Rough figures, taken from calculations and perturbed at random.

The migration barrier (along [0 0 1]) obtained with approximate HSE06 hybrid DFT for interstitial O (O$_\text{i}$) diffusion in β-trisilicon tetranitride (q=-2) is about 0.5 eV.
For the transition level above valence band (+1/0) of a La substitutional on Hf neighboring a Li interstitial defect in monoclinic hafnium(IV) oxide (P2$_{1}$/c), approximate PBE0 yields about 0.9 eV.
Approximate HSE06 hybrid DFT predicts the energy relative to the main interface site (in place of Al, in the interior of In0.5Al0.5P) for Sc replacing Al, Ga or In at the interface of In$_{0.5}$Al$_{0.5}$P grown on (001) In$_{0.5}$Ga$_{0.5}$P (1.55×10¹⁴ cm⁻²) to be 0.03 eV.
For the migration barrier (in all three dimensions) of Zr-vacancy-assisted migration of Zr-site Pt in rock-salt zirconium(III) nitride, approximate r2SCAN meta-GGA yields 3.42 eV.
Approximate HSE06 hybrid DFT transition level below conduction band (+1/0) for a gallium–nitrogen divacancy in alpha-gallium mononitride: about 2.33 eV.
The table lists the approximate HSE06 hybrid DFT migration barrier (within the (0 0 1) plane) for N-vacancy-assisted migration of N-site S in wurtzite gallium mononitride (q=+2) (remark: The guest and the vacancy have formal charges of one sign, so they may repel, and be kept together only by the definition) as about 3.81 eV.
Applied to the zinc sulfide (110) (F$\bar{4}$3m)/calcium orthostannate (101) (Pbam) heterojunction, approximate r²SCAN+rVV10 with HSE06 band edges gives the valence offset (film less substrate) as 1.31 eV.
The table lists the approximate r2SCAN meta-GGA migration barrier (within the (1 0 0) plane) for C migration by the interstitial mechanism in ZrO2 (P21/c, monoclinic, charge -2) as 1.85 eV.
With exchange and correlation described by approximate r2SCAN meta-GGA, the activation energy of diffusion for Cu-vacancy-assisted migration of Cu-site Re in fcc copper (remark: The lowest form has the vacancy as far from the guest as the definition allows, so they may repel, and be kept together only by the definition) is 2.20 eV.
[approximate r²SCAN+rVV10] The unrelaxed work of separation for monolayer PtTe2 on CoSi2(111) is 1.2 J/m².
With approximate HSE06 hybrid DFT, the segregation energy (from the interior of Si) for Be in place of Ge or Si at the interface of Si0.75Ge0.25 on Si(110) (1.19×10¹⁴ per cm²) (remark: the alloy is an ordered stand-in) is -0.25 eV.
The entry for 1L-PtSSe/1L-tungsten diselenide records the approximate r²SCAN+rVV10 with HSE06 band edges electron barrier from the lower sheet into the upper as about -0.6 eV.
Estimated electron barrier from the lower sheet into the upper for MoSTe on HfSeS (remark: unreliable, as it has next to no gap) (approximate r²SCAN+rVV10 with HSE06 band edges): 1.4 eV.
The short answer is that the approximate r2SCAN meta-GGA migration barrier (in all three dimensions) for Ta-vacancy-assisted migration of Ta-site Cu in rock-salt tantalum(IV) carbide is 4.27 eV.
